At the ML-r²SCAN level, K dissolved in Ti at 400 K shows a segregation free energy at grain boundaries (ΔF$_{seg}$) of -0.59 eV.
According to ML-r²SCAN+rVV10, AuCsTeSe [Cc, no. 9] has an isotopically pure average lattice thermal conductivity at room temperature (r2SCAN, BTE) of 0.76 W m-1 K-1.
At the ML-r²SCAN, quasi-harmonic to first order level, Ca$_2$ZnGaFe [P6$_3$/mmc, no. 194] shows a r²SCAN orientation-averaged coefficient of linear thermal expansion at room temperature of 16.7 ppm/K.
According to ML-r²SCAN, Y$_6$MgScMn$_2$Bi$_2$ [P-4m2, no. 115] has an intrinsic resistivity at 300 K of 112 uOhm cm.
At the ML-r²SCAN+rVV10 level, a neutral tellurium vacancy (V$_\text{Te}$) in Mg$_2$Ga$_2$Te$_5$ [P-3m1, no. 164] (Te-rich regime) shows an E$_{form}$ of 1.32 eV.
At the ML-r²SCAN level, a PdSb$_2$/BP(110) Schottky junction shows an interfacial energy γ of 1.80 J m-2.
At the ML-r²SCAN+rVV10 with HSE06 band edges level, the Zn(0001)/BaF$_2$(111) interface shows a Schottky barrier Φ$_n$ of 3.26 eV.
According to ML-r²SCAN+D3, amorphous Ge36As7Se57 (remark: a learned potential made the glass) has a ΔE$_{form}$ of -0.14 eV per atom.
At the ML-r²SCAN+rVV10 level, amorphous germanium-antimony-selenium (27 at.% Ge, 14 at.% Sb and 59 at.% Se) (remark: a learned potential made the glass) shows a per-atom formation energy of -0.18 eV per atom.
According to ML-r²SCAN+rVV10, Co$_2$In$_2$Te$_5$ in bilayer form (remark: this method failed a lab check) has an ideal work of separation of 0.320 J m-2.
At the ML-r²SCAN level, KMnH$_3$ [P6$_3$/mmc, no. 194] shows a m$_e$* of 1.10 m_e.
At the ML-RPBE level, the (110) surface of Rh2GaPt [Fm-3m] shows an E$_{ads}$ of CO (RPBE) of -1.82 eV.
According to ML-HSE, the (1 1 0) surface plane of Cu$_2$ZnSiTe$_4$ [I-42m, no. 121] (from the bulk band edges) has an ionization potential (IP) of 5.40 eV.
According to ML-r²SCAN, ordered Sn$_{0.5}$Si$_{0.5}$Se [Pmc2$_1$, no. 26] has a m$_e$* of 0.32 m_e.
At the ML-r²SCAN+rVV10 with HSE06 band edges level, cubic Si(110) with an orthorhombic CaSO$_4$(001) overlayer shows a valence band offset ΔE$_v$ (positive if lower in the substrate) of -4.09 eV.
At the ML-r²SCAN+U level, Zn$_2$MnF$_6$ [C2/m, no. 12] shows a shear modulus of 26.3 GPa.